Estimates from a network trained on simulations for real and hypothetical materials:

Calculations on Mg$_{2}$InH (No. 129) with ML-r²SCAN yield a G-modulus of 20.4 GPa.
Calculations on Sr$_{5}$Hf$_{4}$Ti$_{2}$Bi$_{3}$O$_{13}$ (No. 140) with ML-r²SCAN yield a bulk modulus B$_{0}$ of 104 GPa.
Calculations on the amorphous SiO$_{2}$/HfO$_{2}$ interface modified by an oxide layer of 75 at.% Pm and 25 at.% Ca on a cation basis with ML-r²SCAN (remark: a learned potential made the glass; this method failed a lab check; the HfO2 is largely crystalline) yield a gate threshold voltage shift of -0.666 V.
With an ML model of the study of a defect (r²SCAN, against HSE06's band edges), we obtain for Pt on Ga's site in Y3Ga5O12 (Ia-3d) (remark: further charges may be stable) a formation energy of the defect with the Fermi level at mid-gap, under growth conditions that favour it of 0.46 eV.
With ML-r²SCAN, we obtain for the SnBS$_{3}$(10$\bar{1}$) surface (No. 14) a valence band maximum below the vacuum level of 5.71 eV.
Calculations on a neutral magnesium-site vacancy (VMg) in MgIn$_{3}$Se$_{5}$ (No. 21) (in the magnesium-rich limit) with ML-r²SCAN+rVV10 yield a formation enthalpy of 2.53 eV.
Calculations on Al$_{0.8125}$Ga$_{0.1875}$As/Al$_{0.75}$Ga$_{0.25}$As$_{0.75}$Sb$_{0.25}$ on a (001) Si$_{0.90625}$Ge$_{0.09375}$ substrate with ML-HSE06 + spin-orbit coupling (remark: this method failed a lab check) yield an electron barrier from Al$_{0.8125}$Ga$_{0.1875}$As into Al$_{0.75}$Ga$_{0.25}$As$_{0.75}$Sb$_{0.25}$ of -0.01 eV.
Calculations on zinc vacancy migration in zinc diphosphide (No. 96) (ion charge: 2, path: the easiest) with ML-HSE06 on a learned potential's paths yield a migration energy ΔE$_{m}$ of 1.24 eV.
With ML-r²SCAN, we obtain for RaNi3V2O8(OH)2 (R-3m) (at 300 K) a monoisotopic lattice thermal conductivity of 3.12 W/m·K.
Calculations on Ca migration by the interstitial mechanism in BaCaGe2As4 (C2/c) (charge: 2, path: the easiest) with ML-r²SCAN on a learned potential's paths yield a migration energy ΔE$_{m}$ of 0.59 eV.
Calculations on In$_{0.25}$Ga$_{0.75}$As/CdS on a (110) GaAs substrate with ML-HSE06 + spin-orbit coupling (remark: this method failed a lab check) yield a hole barrier from In$_{0.25}$Ga$_{0.75}$As into CdS of 1.42 eV.
Calculations on the CuSn$_{2}$Sb$_{3}$(11$\bar{2}$0) surface (No. 156) with ML-r²SCAN+rVV10 yield a surface energy per unit area of 0.61 J m-2.
Calculations on a nitrogen atom occupying an oxygen lattice site (NO) in tricadmium silicate (No. 129) with ML-r²SCAN with HSE06 band edges (remark: further charges may be stable) yield a (0/-) acceptor level above the valence band of 1.52 eV.
Calculations on a dilute Hf solute in Y (P63/mmc) with ML-r²SCAN yield a solution energy E$_{sol}$ (elemental solute reference) of 0.67 eV.
With ML-r²SCAN, we obtain for a-Al$_{2}$O$_{3}$ with a largely disordered Re$_{3}$Y overlayer (remark: a learned potential made the glass) a W$_{sep}$ (unrelaxed) of 3.87 J m-2.
Calculations on the K$_{2}$CdTe$_{2}$(010) surface (No. 72) with ML-r²SCAN+rVV10 yield a valence band maximum below the vacuum level of 4.23 eV.